Machine-learning estimates, not calculations

Task: estimate the ML-predicted hybrid DFT (HSE06) result for Sr on Ga's site next to interstitial vanadium (V, which isn't a vacancy) in zinc-blende GaAs in F-43m.
Answer: binding energy (positive if bound) for (Sr$_{\mathrm{Ga}}$–vanadium$_{\mathrm{i}}$) (q = 0) formed from Sr$_{\mathrm{Ga}}$ (q = -1) + vanadium$_{\mathrm{i}}$ (q = +1) 0.61 eV